1L germanium selenide supported on copper(100); ML-r²SCAN+rVV10 with HSE06 band edges (remark: this method failed a lab check); electron barrier height 0.8 eV